{"compound": "HfSrRbSbO₆", "space_group": "F4̄3m, No. 216", "method": "ML-DFT (r2SCAN)", "electron effective mass [electron masses]": 0.39}
{"compound": "Lu₃NdPb₂O₈", "space_group": "Pn3̄m, No. 224", "method": "ML-DFT (r2SCAN)", "electron effective mass [electron masses]": 0.56}
{"compound": "SnRb₄SiS₆", "space_group": "Cm, No. 8", "method": "ML-r²SCAN+rVV10", "electron effective mass [electron masses]": 1.14}
{"compound": "B₁₀H₈Br₂CdI₂N₂", "space_group": "P2₁/c, No. 14", "method": "ML-r²SCAN+rVV10", "electron effective mass [electron masses]": 1.40}
{"compound": "Bi₅Am₃O₁₂", "space_group": "Ia3̄d, No. 230", "method": "ML-DFT (r2SCAN)", "electron effective mass [electron masses]": 11.5}
{"compound": "Ga₂HfAc₂O₈", "space_group": "Pnma, No. 62", "method": "ML-DFT (r2SCAN)", "electron effective mass [electron masses]": 0.43}
{"compound": "SnHfF₆", "space_group": "C2/m, No. 12", "method": "ML-DFT (r2SCAN)", "electron effective mass [electron masses]": 1.03}
{"compound": "C₁₁H₇ClO₃", "space_group": "I4̄2d, No. 122", "method": "ML-r²SCAN+rVV10", "electron effective mass [electron masses]": 7.0}
{"compound": "TlVOF3", "space_group": "Pbam", "method": "ML-r²SCAN+U", "electron effective mass [electron masses]": 6.5}
{"compound": "SnCa₃F₂", "space_group": "Cmcm, No. 63", "method": "ML-DFT (r2SCAN)", "electron effective mass [electron masses]": 0.52}
{"compound": "Na₄TeO₅", "space_group": "I4, No. 79", "method": "ML-r²SCAN, without spin-orbit coupling, over all directions", "electron effective mass [electron masses]": 0.49}
{"compound": "InYTeO₆", "space_group": "P1̄, No. 2", "method": "ML-DFT (r2SCAN)", "electron effective mass [electron masses]": 0.44}